Estimated by a model fitted to DFT

silver copper sulfide (001)/trigonal lanthanum oxide (0001) interface / surrogate r²SCAN+rVV10 / work of separation 0.9 J/m²
samarium(0001)/Ti2InN(0001) interface / surrogate r²SCAN+rVV10 / work of separation 3.2 J/m²
trititanium aluminide (0001)/neodymium orthoborate (011) interface / surrogate r²SCAN+rVV10 (remark: this method failed a lab check: work of separation) / work of separation 1.8 J/m²
Pm-3n Nb3Te(111) on Cmcm Hf3AlN(001) / surrogate r²SCAN+rVV10 / work of separation 3.3 J/m²
distrontium germanide (001)/Ba2NF(10-14) interface / surrogate r²SCAN+rVV10 / work of separation 0.7 J/m²
Fm-3m Pb(111) on Pnma LaYO3(001) / surrogate r²SCAN+rVV10 (remark: this method failed a lab check: work of separation) / work of separation 0.7 J/m²
rhodium monotelluride (10-10)/rubidium selenide (110) interface / surrogate r²SCAN+rVV10 (remark: this method failed a lab check: work of separation) / work of separation 0.6 J/m²
lithium phosphate (010) (lithiophosphate structure)/nickel monoaluminide (110) interface / surrogate r²SCAN+rVV10 (remark: this method failed a lab check: a work of adhesion's change between two substrates) / work of separation 0.6 J/m²
molybdenum diboride (10-14)/copper tantalum sulfide (100) interface / surrogate r²SCAN+rVV10 (remark: this method failed a lab check: work of separation) / work of separation 1.3 J/m²
zirconium monosulfide (001)/cobalt disilicide (110) interface / surrogate r²SCAN+rVV10 / work of separation 1.9 J/m²
P63/mmc Hf3Al3C5(0001) on P-6m2 LiPd(10-11) / surrogate r²SCAN+rVV10 / work of separation 3 J/m²
titanium aluminide (110)/Ti3InN(110) interface / surrogate r²SCAN+rVV10 / work of separation 3.2 J/m²
titanium(0001)/CaAg(010) interface / surrogate r²SCAN+rVV10 / work of separation 2 J/m²
KHgF3(110)/lithium telluride (110) interface / surrogate r²SCAN+rVV10 / work of separation 1.6 J/m²
molybdenum diphosphide (021)/nickel disilicide (111) interface / surrogate r²SCAN+rVV10 / work of separation 2 J/m²
Imma BaAg2(112) on C2/m BaBiO3(111) / surrogate r²SCAN+rVV10 (remark: this method failed a lab check: work of separation) / work of separation 2 J/m²